Neural-network predictions (not simulated directly):

ML-r²SCAN gives the Tl–AlGaN$_{2}$ (10-10) interface an interfacial energy σ of 1.91 J/m2.
ML-r²SCAN with HSE06's shift gives a-Ge$_{31}$Te$_{52}$Se$_{17}$ (at.%) (remark: a learned potential made the glass; this method failed a lab check) a predicted E$_{g}$ (Tauc) of 0.65 eV.